Rough figures, taken from calculations and perturbed at random

Calculations on the nearest-neighbour configuration of a single N vacancy and C at a site normally held by B in h-BN [P63/mmc] with approximate HSE06 (remark: C_B–v_N can rearrange into a lower defect) yield a complex binding energy for total charge +1 of 1.2 eV.
Calculations on interstitial H in the first coordination shell of Ca on the Al sublattice in wurtzite AlN with approximate HSE06 yield a binding energy (positive if they attract) (Ca_Al(0) + H_i(+1) → Ca_Al–H_i(+1)) of 0.97 eV.
With approximate HSE06, we obtain for In at a site normally held by Zn directly beside the Zn monovacancy in zinc-blende ZnSe [F-43m] (remark: the host may rearrange around In_Zn–v_Zn(+1); the host may rearrange around v_Zn(+1)) a binding energy evaluated at the valence band's top of 0.39 eV.
With approximate HSE06, we obtain for a complex of one H atom in an interstitial position and the Y-on-Ge substitution at nearest-neighbour separation in alpha-quartz GeO2 [P3121] (remark: Y_Ge can rearrange into a lower defect) a binding energy (positive if they attract) (Y_Ge(0) + H_i(+1) → Y_Ge–H_i(+1)) of 0.75 eV.
With approximate HSE06, we obtain for Ge at a site normally held by In directly beside N occupying one O site in bixbyite In2O3 a charge-neutral pair binding energy of 0.76 eV.
Calculations on B replacing a Mg atom paired with a vacancy on the Mg site in rock-salt MgO with approximate HSE06 yield a binding energy (positive if they attract) (between neutral defects) of 6.26 eV.
Calculations on Ga on Al's site next to Si on Al's site in α-Al2O3 with approximate HSE06 yield a reaction energy gain for Ga_Al(0) + Si_Al(-1) → Ga_Al–Si_Al(-1) of 0.27 eV.
With approximate HSE, we obtain for Mg on Si's site next to vanadium (V, which isn't a vacancy) on Si's site in 4H-SiC [P63mc] a binding energy of the complex for Mg_Si⁻ + vanadium_Si⁺ ⇌ (Mg_Si-vanadium_Si)⁰ (positive means attraction) of 0.97 eV.
Calculations on the Si vacancy paired with the F interstitial at nearest-neighbour distance in zinc-blende SiGe (an ordered alloy) with approximate HSE06 (remark: v_Si–F_i(-2) can rearrange into a lower defect; F_i can rearrange into a lower defect) yield a defect-pair binding energy for v_Si(-1) + F_i(-1) → v_Si–F_i(-2) of 0.94 eV.
Calculations on Nb on the W site beside N at a Se site in bulk 2H-WSe2 with approximate HSE06 yield a reaction energy gain for N_Se(-1) + Nb_W(-1) → N_Se–Nb_W(-2) of -0.86 eV.
Calculations on a tungsten atom occupying a hafnium site beside aluminum on the hafnium site in HfZrO4 [Pc] (an ordered alloy) with approximate HSE06 (remark: some electrons of Al_Hf–W_Hf(-5) may be the host's own; Al_Hf–W_Hf(-5) may not be converged; some electrons of W_Hf(-4) may be the host's own) yield a binding energy (positive if they attract) (Al_Hf(-1) + W_Hf(-4) → Al_Hf–W_Hf(-5)) of -0.09 eV.
Calculations on Si on Hf's site next to interstitial O in ferroelectric orthorhombic HfO2 with approximate HSE06 yield a binding energy (positive if they attract) (Si_Hf(0) + O_i(-2) → Si_Hf–O_i(-2)) of 1.1 eV.
Calculations on the first-neighbour pair formed by P on the Si sublattice and interstitial H in hafnon, HfSiO4 with approximate HSE06 yield a charge-neutral pair binding energy of 3.82 eV.
With approximate HSE06, we obtain for the B_Si-Na_i pair in α-quartz SiO2 (remark: the host may rearrange around B_Si–Na_i(-2); some electrons of B_Si–Na_i(-2) may be the host's own; the host may rearrange around Na_i(-1)) an energy gain upon B_Si(-1) + Na_i(-1) → B_Si–Na_i(-2) of 0.69 eV.
Calculations on the Cl_O-V_O pair in monoclinic ZrO2 with approximate HSE06 yield a binding energy (positive if they attract) (Cl_O(0) + v_O(-1) → Cl_O–v_O(-1)) of 0.24 eV.
Calculations on zinc substituting for copper next to a missing oxygen atom in cuprite Cu2O with approximate HSE06 yield a complex binding energy for total charge -1 of 0.54 eV.
With approximate HSE06, we obtain for a single Li interstitial adjacent to Zn substituting for Ga in zinc-blende GaAs a binding energy (positive if they attract) (Fermi level at the valence band's top) of 0.29 eV.
With approximate HSE06, we obtain for the 1NN complex of one Li atom in place of a host Ga atom with one Zn atom in place of a host Ga atom in wurtzite GaN a pair binding energy at total charge -1 of 0.3 eV.
With approximate HSE06, we obtain for Be on C's site next to P on C's site in C [Fd-3m] a binding energy evaluated at the conduction band's bottom of 1.53 eV.
Calculations on Al on the Zn sublattice immediately neighbouring interstitial H in ZnTe [F-43m] with approximate HSE06 yield a neutral binding energy of 2.58 eV.
With approximate HSE06, we obtain for Cd on In's site next to S on P's site in zinc-blende InP an equilibrium binding energy at mid-gap of 0.59 eV.
With approximate HSE06, we obtain for a single In vacancy immediately neighbouring the W-on-In substitution in InGaZnO4 [P2/m] (an ordered alloy) (remark: W_In(+3) may not be converged) a binding energy at E_F = mid-gap of 3.37 eV.
With approximate HSE06, we obtain for Mg on Si's site next to P on Si's site in β-Si3N4 a binding energy for Mg_Si(0) + P_Si(+1) → Mg_Si–P_Si(+1) of 0.4 eV.
With approximate HSE06, we obtain for a complex of S on the As site and a vacancy on the In site in In0.5Ga0.5As, with In and Ga in alternate (001) planes (the real alloy is mostly random) (remark: v_In can rearrange into a lower defect) an association energy for S_As(+1) + v_In(-2) + e⁻ → S_As–v_In(-2) of 1.34 eV.
With approximate HSE06, we obtain for a complex of N at a Si site and a vacant Si site in silicon a complex binding energy, N_Si(0) + v_Si(-1) → N_Si–v_Si(-1) of 2.48 eV.
With approximate HSE06, we obtain for selenium at a sulfur site paired with a V_S vacancy in bulk 2H-MoS2 a charge-neutral pair binding energy of -0.31 eV.
Calculations on a single Zn atom replacing Ga as a nearest neighbour of one Zn atom in place of a host Ga atom in zinc-blende GaP with approximate HSE06 yield a defect-pair binding energy for Zn_Ga(-1) + Zn_Ga(-1) → Zn_Ga–Zn_Ga(-2) of -0.67 eV.
Calculations on the Hf-on-Ga substitution in the first coordination shell of one N atom in place of a host O atom in β-Ga2O3 with approximate HSE06 yield a binding energy (positive if they attract) (Hf_Ga(+1) + N_O(+2) → Hf_Ga–N_O(+3)) of -0.58 eV.
Calculations on the Al_Si-Al_Si pair in sinoite (Si2N2O) with approximate HSE06 yield a binding energy of the complex formed via Al_Si(0) + Al_Si(0) → Al_Si–Al_Si(0) of 0.28 eV.
Calculations on a complex of carbon substituting for germanium and phosphorus in place of one germanium atom in diamond-cubic Ge [Fd-3m] with approximate HSE06 yield a binding energy (positive if they attract) (Fermi level at the conduction band's bottom) of -0.11 eV.
Calculations on Al at a Zn site paired with an O vacancy in wurtzite ZnO with approximate HSE06 yield a binding energy of the pair in charge state +1 of -1.14 eV.
Calculations on an Al vacancy paired with interstitial H in zinc-blende AlAs with approximate HSE06 (remark: v_Al–H_i can rearrange into a lower defect; v_Al can rearrange into a lower defect) yield a charge-neutral pair binding energy of 2.38 eV.